Calculated results with some random noise added

Calculations on a complex of an As_N substitution and As replacing a N atom in wurtzite GaN with approximate HSE06 yield a distance of the +1/0 level below the conduction band of 2.46 eV. With approximate HSE06, we obtain for the Ga_Zr-Si_Zr complex in monoclinic ZrO2 [P21/c] (remark: the host may rearrange around Ga_Zr–Si_Zr(+1); the host may rearrange around Ga_Zr–Si_Zr(+2)) a transition level below conduction band (+2/+1) of 5.14 eV. Calculations on Mg on the Hf sublattice with a single Y atom replacing Hf as its nearest neighbour in HfZrO4 [Pc] (an ordered alloy) with approximate HSE06 (remark: the host may rearrange around Mg_Hf–Y_Hf(+1); Mg_Hf–Y_Hf can rearrange into a lower defect) yield a transition level below conduction band (+1/0) of 4.61 eV. Calculations on the C_O-C_O complex in bixbyite In2O3 with approximate HSE06 (remark: C_O–C_O(+6) may not be converged; a level of C_O–C_O may be missing) yield a +6/+4 transition level relative to the CBM (downward) of 1.72 eV.